ML-PBEsol with spin–orbit coupling predicts that monoclinic Y<sub>3</sub>MgN in Pm has an intrinsic resistivity at 300 K of 118 μΩ cm.

ML-r2SCAN gives trigonal TaFePd<sub>6</sub> in P-3m1 an intrinsic resistivity at 300 K of 27.9 μΩ cm.